Learned estimates of DFT results for materials that may not exist.

amorphous Si72B28 oxide was studied in ML-r²SCAN+rVV10 (remark: a learned potential made the glass), where its modulus of elasticity in tension equals 49 GPa.
La4Sc2CS6 in Fddd was studied in ML-r²SCAN, quasi-harmonic to first order, where its average linear CTE at room temperature (r2SCAN) equals 10 ppm/K.